These calculated values have been blurred a little, so none is exact

When W migration by the interstitial mechanism in ZrO2 (space group P21/c) (monoclinic, charge +2) is calculated with approximate DFT-r2SCAN, the migration barrier height along [1 0 1] is 2.9 eV.